About these data: all values are estimated by a machine-learned model of the named method and are neither calculated nor measured. Some random noise has been added.

In the case of the Cl-C pair (Cl$_{N}$–C$_{B}$) in zinc-blende BN, the association energy (> 0 is attractive) for neutral pair from neutral constituents from estimated hybrid DFT (HSE06) is 2.1 eV.
The segregation energy (minimum dopant energy over interface sites minus its energy within the semiconductor) for substitutional tellurium on the Ge site in the interfacial region of NiGa (CsCl type)/Ge (100) (remark: an idealized interface), according to estimated DFT (r2SCAN), is -2.3 eV.
The entry for Br on C's site next to Co on Si's site in 3C-SiC (F-43m) records the estimated hybrid DFT (HSE06) pairing energy (neutral pair from neutral constituents, energy released on pairing) as 3.5 eV.
For the lithium-lithium pair (Li_Al–Liᵢ) in AlN, the pair binding energy for neutral pair from neutral constituents (positive means attraction) at the estimated hybrid DFT (HSE06) level of theory is about 5.3 eV.
Checked the estimated DFT (r2SCAN) interfacial segregation energy (energy at the preferred interface site, taking the semiconductor interior as zero) for substitutional antimony on the Si site located at the Si (100)/Al0.6Si0.4O1.7 boundary (remark: an idealized interface; a learned potential made the glass) and got -0.19 eV.
Entry for the (C_O–Se_O) defect complex in quartz-type GeO2: estimated hybrid DFT (HSE06) binding energy E_b (positive means attraction) for neutral pair from neutral constituents = about 1.5 eV.
The estimated r2SCAN+rVV10 functional places the relaxed separation work (lower of the values for leaving the impurity on the film or on the substrate) for Pd (111) in contact with ZnO (11-20) across an interface containing carbon impurities at 1.3e15 cm⁻² (remark: this method failed a lab check: a work of adhesion's change between two substrates) at 1.0 J m⁻².
The binding energy (positive if they attract) (between neutral defects) obtained with estimated hybrid DFT (HSE06) for a vacancy of Cu next to interstitial Hf in Cu2O (Pn-3m) is 3.0 eV.
The binding energy (positive if they attract) (between neutral defects) that estimated hybrid DFT (HSE06) assigns to the complex formed by interstitial oxygen and carbon incorporated on the oxygen sublattice (Oᵢ–C_O) in theta-Al₂O₃ is about 2.70 eV.
The estimated hybrid DFT (HSE06) result for the total neutral-cluster binding energy of a vacant site bordered by one Te and two Be in substitutional positions in Si is 5.9 eV.
Property: E_b for neutral defects (> 0 is attractive); system: Au on Ge's site next to interstitial Ag in zinc-blende SiGe (F-43m, an ordered alloy); estimated hybrid DFT (HSE06) value: about 1.53 eV.
The entry for the Mg (0001)/B-terminated ScB2 (11-21) interface after the addition of 6.4 atoms/nm² of chromium (remark: not checked against measurements) records the estimated DFT (r2SCAN) relaxed work of adhesion as 2.0 J m⁻².
Note on interstitial fluorine at the plane of contact between CaGe and SiGe (100) (remark: an idealized interface): segregation energy (final minus initial energy as the dopant leaves the semiconductor interior for the best interface site) with estimated DFT (r2SCAN) is -3.26 eV.
Within the estimated r2SCAN+rVV10 approximation, the relaxed work of separation for an interface holding phosphorus at 0.35 monolayer coverage between Pd (001) and MoO2 (100) (remark: this method has passed no lab check, and failed one on pairs that react) takes the value about 1.3 J m⁻².
